{"compound": "Br6MgRbY", "space_group": "P-31c, No. 163", "method": "ML-r²SCAN+rVV10", "m_h (∥ ab) [m0]": 8.0}
{"compound": "YIr2N2", "space_group": "R3", "method": "ML-r2SCAN", "density of states at the Fermi level with spin-orbit coupling [per eV per atom]": 0.330}
{"compound": "MgSe2Zn", "space_group": "I-42d, No. 122", "method": "ML-r²SCAN+rVV10 and r²SCAN", "largest longitudinal component of the piezoelectric stress tensor in any direction [C m⁻²]": 0.17}
{"compound": "La2PaZnAg2Te7", "space_group": "C2/m", "method": "ML-r²SCAN+rVV10 shifted to the HSE06 gap", "refractive index n (λ → ∞)": 3.00}